Formula & Symmetry & System & Functional & Remark & Result \\
\hline
CuTaO3 & P-1 & - & ML-HSE06 & - & estimated VBM–CBM gap 2.82 eV \\
SrSn$_{0.25}$Zr$_{0.75}$O$_3$/Ca$_{0.5}$Sr$_{0.5}$ZrO$_3$ interface, strained to BiScO$_3$ (001) & - & - & an ML model of a dielectric-dependent hybrid + spin-orbit coupling & this method failed a lab check & conduction band offset E$_c$(Sr$_{0.5}$Ca$_{0.5}$ZrO$_3$) − E$_c$(SrZr$_{0.75}$Sn$_{0.25}$O$_3$) -0.29 eV \\
CaSb$_4$O$_{11}$ & P6$_3$22, No. 182 & neutral missing oxygen atom, O-rich chemical potentials & ML-r2SCAN & - & defect formation energy 3.37 eV \\
TaIn$_{10}$Hg$_8$Te & C2/m, No. 12 & - & ML-r2SCAN+rVV10 & - & bulk modulus B$_0$ 47.8 GPa \\
ZrSeS & P2$_1$3, No. 198 & Se_S–S_Se double antisite, charge: 0 & ML-r2SCAN & - & ΔE for site exchange of a nearby atom pair 0.14 eV \\
trigonal BaZnO$_2$(0001)/cubic BeS(110) & - & - & ML-r2SCAN+rVV10 with HSE06 band edges & - & valence band offset E$_v$(BaZnO$_2$) − E$_v$(BeS) -0.07 eV \\
Rb$_6$ICl$_5$ & C2/m, No. 12 & - & ML-r2SCAN+rVV10 & - & CBM effective mass 0.41 m0 \\
AuPd$_2$Zn$_2$(01$\bar{1}$1) surface & P$\bar{3}$m1, No. 164 & - & ML-RPBE & - & adsorption energy of atomic hydrogen at the GGA-RPBE level 0.05 eV \\